Properties predicted by machine learning for real and hypothetical materials:

We ran ML-HSE06 hybrid DFT on Tl2FeBr5·H2O in Pnma and found that its predicted energy band gap is 2.34 eV.

We ran ML-r2SCAN meta-GGA on Bi$_{0.44}$Zr$_{0.42}$Hf$_{0.14}$O$_x$ glass (remark: a learned potential made the glass) and found that its total dielectric constant (electronic + ionic) is 24.8.

We ran ML-r2SCAN with HSE06 band edges on YNi/AlN(0001) (remark: this method failed a lab check) and found that its electron barrier height is 2.63 eV.

We ran ML-HSE06 hybrid DFT on indium replacing cadmium in MgHgCd$_2$S$_4$ in I$\bar{4}$2m (remark: further charges may be stable) and found that its (+/0) donor level above the valence band is 2.20 eV.